Estimated by a model fitted to DFT

Q: What does surrogate r2SCAN+rVV10 give for titanium(0001) on lanthanum yttrium oxide (110) (remark: this method failed a lab check: work of separation)?
A: The ideal work of separation is 2.16 J m-2.